Neural-network predictions for known or invented materials (not first-principles results):

TbAsSe3 (P21), (001) surface by ML-r2SCAN+rVV10 (remark: 4f levels left out) → IP 5.73 eV
AlSiSe3 (P-31m), (0001) surface by ML-r2SCAN meta-GGA → IP 6.23 eV
(0001) rhombohedral Cu3P2Rb3 surface (R-3m, rhombohedral) by ML-r2SCAN+rVV10 → IP 1.84 eV
(100) monoclinic CsH4KO8P2 surface (P2_1/m, monoclinic) by ML-r2SCAN meta-GGA → IP 6.78 eV
HZn2ScO4 (Pmn21), (010) surface by ML-r2SCAN meta-GGA → IP 6.48 eV
AgHgPS4 (Pna21), (100) surface by ML-r2SCAN meta-GGA → IP 6.03 eV
(0001) trigonal AlHfO6Ta surface (P321, trigonal) by ML-r2SCAN meta-GGA → IP 7.77 eV
(001) triclinic MgPd2S4 surface (P-1, triclinic) by ML-r2SCAN meta-GGA → IP 5.37 eV
(010) monoclinic BeO2PSb surface (Cm, monoclinic) by ML-r2SCAN meta-GGA → IP 5.24 eV
(001) orthorhombic HgO6Ta2 surface (Pnma, orthorhombic) by ML-r2SCAN meta-GGA → IP 7.19 eV
Bi6Cu5O12 (P-1), (001) surface by ML-DFT (PBEsol) → IP 4.34 eV
(100) cubic GeO8Zr3 surface (P-43m, cubic) by ML-r2SCAN+U+rVV10 → IP 7.54 eV
C30H18N6 (P-1), (11-1) surface by ML-r2SCAN meta-GGA → IP 5.59 eV
(001) orthorhombic Bi2NiO5 surface (P2_12_12_1, orthorhombic) by ML-r2SCAN meta-GGA → IP 5.33 eV
(10-14) rhombohedral CdMnTe2 surface (R3m, rhombohedral) by ML-r2SCAN meta-GGA → IP 5.49 eV
(021) monoclinic B4C10N6Zn3 surface (Cm, monoclinic) by ML-r2SCAN meta-GGA → IP 5.09 eV
K4Mg5ZnTe2P4 (C2), (001) surface by ML-r2SCAN+rVV10 → IP 2.31 eV
(001) orthorhombic Ca3OSb3Ta surface (Pnma, orthorhombic) by ML-r2SCAN+rVV10 → IP 4.20 eV
BaSr3Bi4O12 (P1), (01-1) surface by ML-r2SCAN+rVV10 → IP 4.39 eV
(001) monoclinic K9Rh6Sb7Se24 surface (C2/m, monoclinic) by ML-r2SCAN+rVV10 → IP 4.34 eV
(001) monoclinic BaLaMoO6Tc surface (Pc, monoclinic) by ML-r2SCAN meta-GGA → IP 2.53 eV
(100) triclinic Hf4KN9Ta2 surface (P-1, triclinic) by ML-r2SCAN meta-GGA → IP 3.33 eV
(001) orthorhombic AgCdInS3 surface (C222, orthorhombic) by ML-r2SCAN+rVV10 → IP 5.75 eV
(001) tetragonal BaHg3Te4 surface (I-42m, tetragonal) by ML-r2SCAN+rVV10 → IP 5.40 eV
(11-26) rhombohedral Be4S3Se surface (R3m, rhombohedral) by ML-r2SCAN meta-GGA → IP 6.26 eV
(103) tetragonal As2Be2Sr surface (I4/mmm, tetragonal) by ML-r2SCAN+rVV10 → IP 3.96 eV
Mg2Al2Se4S (P-3m1), (01-15) surface by ML-r2SCAN meta-GGA → IP 5.51 eV
Ca2Co3O8 (P-1), (011) surface by ML-r2SCAN meta-GGA → IP 5.40 eV
(101) tetragonal O4PaSm surface (I4_1/amd, tetragonal) by ML-r2SCAN meta-GGA (remark: 4f levels left out) → IP 6.32 eV
(010) monoclinic K3O5Re surface (P2_1/c, monoclinic) by ML-r2SCAN meta-GGA → IP 4.24 eV
(11-22) hexagonal Be3N3Nb surface (P-6m2, hexagonal) by ML-r2SCAN meta-GGA → IP 3.72 eV
(031) orthorhombic InO12Sn3Tl3 surface (Aea2, orthorhombic) by ML-r2SCAN+rVV10 → IP 6.92 eV